- Na$_2$LiNp$_3$Se$_6$ (No. 12), temperature: 300: ML-r2SCAN+rVV10 mean lattice thermal conductivity with one isotope of each element at 300 K by the Boltzmann equation in r2SCAN 2.13 W/(m K)
- Ca$_2$NF (No. 227), at 300 K: ML-r²SCAN isotopically pure lattice thermal conductivity 4.1 W/(m K)
- MnBr$_2$ (No. 166), at 300 K: ML-r2SCAN+U+rVV10 isotopically pure lattice thermal conductivity 3.03 W/(m K)
- BSbO$_3$ (No. 14): ML-r²SCAN mean lattice thermal conductivity with one isotope of each element at 300 K by the Boltzmann equation in r2SCAN 1.88 W/(m K)
- PtBr$_2$ (No. 148): ML-r2SCAN+rVV10 mean lattice thermal conductivity with one isotope of each element at 300 K by the Boltzmann equation in r2SCAN 1.07 W/(m K)
- Ra$_2$RuH$_6$ (No. 225), at 300 K: ML-r2SCAN+rVV10 isotopically pure lattice thermal conductivity 9.2 W/(m K)
- InAsS (No. 62), at 300 K: ML-r2SCAN+rVV10 isotopically pure lattice thermal conductivity 6.3 W/(m K)
- BaCu2SnTe4 (Ama2): ML-r2SCAN+rVV10 mean lattice thermal conductivity with one isotope of each element at 300 K by the Boltzmann equation in r2SCAN 1.25 W/(m K)
- NaScGeO$_4$ (No. 62), at 300 K: ML-r²SCAN isotopically pure lattice thermal conductivity 5.7 W/(m K)
- Mg$_2$Ga$_2$Se$_5$ (No. 164), at 300 K: ML-r2SCAN+rVV10 isotopically pure lattice thermal conductivity 5.6 W/(m K)
- YNS (No. 190): ML-r²SCAN mean lattice thermal conductivity with one isotope of each element at 300 K by the Boltzmann equation in r2SCAN 6.5 W/(m K)
- Sr$_2$In$_4$Rh$_6$SeS$_{16}$ (No. 9): ML-r2SCAN+rVV10 mean lattice thermal conductivity with one isotope of each element at 300 K by the Boltzmann equation in r2SCAN 1.39 W/(m K)